Properties predicted by machine learning for known or invented materials (not simulated directly).

Cs<sub>2</sub>Zr<sub>3</sub>Cr<sub>2</sub>Ni<sub>3</sub>O<sub>5</sub> (space group P4/nmm, #129) by ML-r2SCAN+rVV10 → bulk modulus 75 GPa